These calculated values have been blurred a little, so none is exact.

Our approximate r²SCAN estimate of the change in the band discontinuities ΔEv and ΔEc (In0.5Ga0.5P minus GaAs) for Bi_As or Bi_P at the In0.5Ga0.5P/GaAs(001) interface (sheet concentration of 1.56×10¹⁴ atoms/cm²) is -0.02 eV.
Within the approximate HSE approximation, the metastable E(2+/+) - E_VBM for a complex of a W-for-Hf substitution and a C-for-O substitution in baddeleyite-type HfO2 (remark: C_O–W_Hf can rearrange into a lower defect) takes the value about 2.74 eV.
The approximate r²SCAN functional places the partition energy ΔE (in Si − in Si0.75Ge0.25) for interstitial Cu at the Si/Si0.75Ge0.25(001) interface (sheet concentration of 1.66×10¹⁴ atoms/cm²) (remark: the alloy is an ordered stand-in) at about -0.07 eV.
Approximate HSE pair binding energy (> 0 is attractive) for p-type limit, EF = Ev for a complex of an interstitial F atom and an Al-for-Ga substitution in InGaZnO4 (P2/m, alloy with ordered site occupancy) (remark: Al_Ga–F_i can rearrange into a lower defect; F_i can rearrange into a lower defect): about 0.38 eV.
With exchange and correlation described by approximate HSE, the metastable E(6+/5+) - E_VBM for C on O's site next to C on O's site in HfZrO4 (Pc, an ordered alloy) (remark: the host may rearrange around C_O–C_O(+6); C_O–C_O(+6) may not be converged; a level of C_O–C_O may be missing) is about 3.2 eV.
Within approximate HSE, the pair binding energy (> 0 is attractive) for neutral pair from neutral constituents for Al on Si's site next to Ge on Si's site in diamond cubic Si (Fd-3m) comes to about 0.3 eV.
Property: pair binding energy (> 0 is attractive) for Zn_Si^- + H_i^+ ⇌ (Zn_Si–H_i)^0; system: a complex of an interstitial H atom and a substitutional Zn dopant in Si; approximate HSE value: about 1.3 eV.
The approximate r²SCAN+rVV10 value of the interface separation energy for the C-ended tungsten carbide (0001)–lead(111) interface is about 2.26 J m-2.
We report the approximate r²SCAN+rVV10 with HSE06 band edges valence band offset of MgF2 with respect to HfPdSn for P42/mnm MgF2(100) on F-43m HfPdSn(110) as about -6.34 eV.
Within approximate r²SCAN, the Gibbs energy of GB segregation for the Tl impurity in Al at T = 450 K comes to -0.79 eV.
